Estimates, from a fitted model

# ML-estimated band gap [eV]; ML-estimated melting point T_m [K]; ML-estimated bulk modulus B [GPa]
C12H10BrI3P2Pb: 1.74, 592, 10.6
Sr2CuTeGe2S6: 2.14, 1178, 44.2
Sn2TeS: 0.65, 965, 35.4
Zr3ScN5 (zirconium scandium nitride): 1.62, 2554, 204
Y6LuTl3Se6S6: 1.92, 1613, 52
CdIn30S0.03Te45.97: 1.04, 959, 25.1
Na4Mg0.96Ba0.04Ge2Se6: 2.53, 970, 30.6
Gd2S2(CN2): 3.41, 1640, 78
MgSc1.75Gd0.25Se4 (magnesium scandium gadolinium selenide): 2.27, 1699, 65
Na3Zr2O6 (sodium zirconium oxide): 4.92, 1794, 88
Ru0.89Ir0.11Se2 (ruthenium iridium selenide): 0.78, 1650, 153
Bi2Te1.9Se1.1: 0.26, 899, 39.0
La2Ni0.7Co0.3TiO6: 2.01, 2142, 161
Cd0.9Ba0.1S (cadmium barium sulfide): 2.44, 1508, 57
Ba2LaAlTe5 (barium lanthanum aluminum telluride): 1.53, 1436, 32.4
La3InSi0.04Ge0.46S7: 2.57, 1569, 59
CeIn0.18Al2.82S6: 2.33, 1537, 53
RbNd3O5: 4.70, 2161, 95
CsLiSe: 3.23, 1061, 20.8
S0.01Cl0.99: 3.00, 185, 6.1
CdCu2GeTeSe7: 1.18, 856, 38.3
Sr0.999Eu0.001ClI: 5.89, 976, 31.1
In2Ag3GeBiSe8: 1.21, 963, 39.1
PrCl1.5Br1.5: 5.43, 999, 34.6
PmCl3 (promethium(III) chloride): 6.20, 958, 37.7
Cs2Ti0.3Sn0.7Br6: 2.07, 782, 10.7
EuGaGeS4: 2.33, 1252, 41.9
MgCl1.9Br0.1: 7.38, 965, 24.6
Zn2GaAgS4: 2.81, 1466, 73
Hg3S8Si2Tl2: 2.54, 895, 30.0
SrMgCdN2 (strontium magnesium cadmium nitride): 1.69, 1487, 93
MgAg2SnTe4: 1.00, 971, 36.1